A fitted model's guesses for real and hypothetical materials (not calculations).

With ML-r2SCAN+rVV10, we obtain for amorphous SiMgOxNy (Si:Mg = 84:16, O:N = 37:63) (remark: a learned potential made the glass) a ρ of 2.87 g/cm^3.

With ML-r2SCAN+rVV10, we obtain for amorphous Si0.47La0.37B0.16O1.735 (remark: a learned potential made the glass) a ρ of 4.10 g/cm^3.

With ML-r2SCAN+rVV10, we obtain for amorphous Sb10Se74Te16 (remark: a learned potential made the glass) a ρ of 4.80 g/cm^3.

Calculations on amorphous Ga0.15Ge0.1Si0.19Se0.56 with ML-r2SCAN+rVV10 (remark: a learned potential made the glass) yield a ρ of 4.10 g/cm^3.

Calculations on amorphous SiBLuGeOxNy (Si:B:Lu:Ge = 89:4:4:3, O:N = 78:22) with ML-r2SCAN+rVV10 (remark: a learned potential made the glass) yield a ρ of 2.71 g/cm^3.

With ML-r2SCAN+rVV10, we obtain for amorphous Ti0.84La0.11Zr0.05O1.945 (remark: a learned potential made the glass) a ρ of 4.37 g/cm^3.

Calculations on amorphous Bi0.64Ga0.23Si0.13O1.565 with ML-r2SCAN+rVV10 (remark: a learned potential made the glass) yield a ρ of 7.25 g/cm^3.

Calculations on amorphous Si0.5Al0.36Zn0.08Y0.06O1.71 with ML-r2SCAN+rVV10 (remark: a learned potential made the glass) yield a ρ of 2.88 g/cm^3.